Compound & Functional & Remark & Result \\
\hline
Hf–La–Y–O–N glass (21.2 at.% Hf, 15.5 at.% La, 4.1 at.% Y, 33.7 at.% O and 25.4 at.% N) & ML-r²SCAN+rVV10 & a learned potential made the glass & Young's modulus 107 GPa \\
TiC–GaN(0001) interface & ML-r²SCAN with HSE06 band edges & this method failed a lab check & φ$_{Bn}$ 1.28 eV \\